MnPuO3 in P63/mmc by ML-r²SCAN+U shifted to the HSE06 gap → direct absorption at 589 nm 3.7 per μm